{"compound": "Bi15YO24", "space_group": "Pm", "method": "ML-r2SCAN meta-GGA", "net magnetic moment μ [μ_B/atom]": 0.000}
{"compound": "CsRbMg2O3", "space_group": "Ama2, no. 40", "method": "ML-r2SCAN meta-GGA", "net magnetic moment μ [μ_B/atom]": 0.000}